{"compound": "cubic Ba3Si6Mo2Pd2Au4", "space_group": "P-43m", "method": "ML-r2SCAN", "interband ε2 (1 eV)": 24.6}